Estimates, from a fitted model

Columns: ML-estimated ionization energy [electron volts]; ML-estimated high-frequency dielectric constant; ML-estimated highest phonon frequency [cm⁻¹]
CrInSe₃ (space group Pnma): 5.72, 9.6, 277
K₂CsAs (space group Fm3̄m): 1.93, 6.5, 120
PtLi₂C₄Br₂O₄ (space group P2₁/c): 7.32, 3.09, 1909
YCuSN: 4.64, 7.8, 616
ZrAs₂O₇: 9.71, 3.07, 1028
K₃Sb₂Cl₉: 6.68, 3.45, 305
LuRbCl₄: 7.94, 2.64, 277
Ce₃MgBa₂As₅: 3.54, 10.1, 260